Machine-learning estimates for real and hypothetical materials (not first-principles results).

formula, space group, method, largest atomic moment [μB]
Cu3In3Se8Si, P-4, ML-r2SCAN+rVV10, 0.287